Estimates, from a fitted model

For each compound: ML-estimated Debye temperature [K]; ML-estimated highest phonon frequency ω_max [cm⁻¹]; ML-estimated enthalpy of formation [eV/at.]; ML-estimated room-temperature thermal conductivity [W/m·K]; ML-estimated compression modulus [gigapascals]
Cd$_{2}$Si: 273, 208, 0.02, 7.4, 63
Nb$_{0.7}$Mo$_{0.3}$B$_{2}$: 826, 832, -0.65, 66, 287
MnAgP: 288, 318, -0.21, 2.04, 83
TlAl6: 288, 311, 0.05, 100, 69
P4/nmm ErAg0.18Au0.82Sb2: 196, 162, -0.67, 13.8, 78
NiScPO: 449, 557, -2.00, 8.6, 149
CrNiC$_{2}$: 636, 938, 0.03, 18.0, 215
Mg$_{0.4}$Zn$_{1.6}$Ge: 326, 243, -0.12, 10.4, 67
IrScSr$_{2}$O$_{6}$: 442, 776, -2.67, 3.74, 172
OsO$_{7}$: 191, 1176, -0.45, 2.90, 14.5
Mn$_{2.66}$Rh$_{5}$B$_{1.8}$Si$_{0.2}$: 363, 496, -0.45, 13.4, 215
SnSrNa$_{2}$Se$_{2}$S$_{2}$: 225, 323, -1.31, 1.09, 28.4
Si$_{1.67}$Sn$_{0.33}$Ir: 299, 364, -0.49, 32.7, 187
Ba3NiO6Rh: 293, 632, -2.19, 1.75, 107
SrCu2SnSe4: 218, 245, -0.82, 0.86, 42.8
Cmc21 K2GeO3: 334, 795, -2.08, 2.40, 46.9
NbCuAs: 316, 286, -0.45, 5.6, 146
LaNb8GeRhAu: 293, 275, -0.29, 9.4, 164
TaNi13: 425, 301, -0.11, 38.7, 208
Fm-3m Co0.1886Fe0.7544O: 452, 495, -1.47, 4.85, 163
Er$_{2}$CoAl$_{8}$: 451, 366, -0.44, 32.5, 93
terbium trialuminide: 391, 317, -0.46, 37.5, 75
YbCoP: 306, 375, -1.09, 7.1, 123
hexagonal Y$_{0.91}$Er$_{0.09}$ (P6$_{3}$/mmc, hexagonal): 227, 155, -0.09, 9.0, 41.4